Estimated by a model fitted to DFT

formula & symmetry & system & method & remark & result \\
\hline
zinc-blende GaP & - & substitutional Si on the Ga site directly beside one K atom in an interstitial position & ML-HSE06 & shallow levels aren't counted & energy of the +2/0 transition above the valence band top 2.1 eV \\
Ga2O3 & - & +1 state of B(i), β-phase & ML-predicted r2SCAN & - & energy barrier for diffusion (excluding formation) 1.19 eV \\
anatase TiO2 & - & extra N atom between lattice sites with one P atom in place of a host Ti atom as its nearest neighbour & surrogate HSE06 & - & charge-conserving binding energy for P_Ti(+1) + N_i(+1) → P_Ti–N_i(+2) 0.73 eV \\
polar orthorhombic HfO2 & - & P_Hf-W_Hf complex & estimated HSE06 & shallow levels aren't counted & ε(+4/+3) above the valence band maximum 0.08 eV \\
quartz-type GeO2 & - & interstitial Cr, q = +4 & surrogate r2SCAN & - & migration enthalpy 1.12 eV \\
wurtzite ZnO & P63mc & Mg on Zn's site next to Ti on Zn's site & estimated HSE06 & - & neutral binding energy -0.01 eV \\
bixbyite Y2O3 & - & Nb substituting for Y immediately neighbouring the Si-on-O substitution & surrogate HSE06 & - & energy lowering upon pairing, Nb_Y(+1) + Si_O(-2) → Nb_Y–Si_O(-1) 1.93 eV \\
wurtzite GaN & P63mc & O_i defect paired with Hf at a site normally held by Ga at nearest-neighbour distance & estimated HSE06 & shallow levels aren't counted & thermodynamic charge transition level (+1/-1) from the valence band 2.08 eV \\
Y3Al5O12 & Ia-3d & Ge_i, q = +4, garnet & ML-r2SCAN & - & migration barrier 1.35 eV \\
germanium & - & mobile interstitial Nb with charge +3 & ML-estimated r2SCAN & - & diffusion barrier 1.35 eV \\
β-Si3N4 & - & Se substituting for N next to Si at a site normally held by N & ML-estimated HSE06 & - & binding energy (positive if they attract) (Fermi level at the valence band's top) -0.6 eV \\
bixbyite In2O3 & Ia-3 & Cu_In-Li_i pair & estimated HSE06 & - & complex binding energy with E_F at mid-gap 0.89 eV \\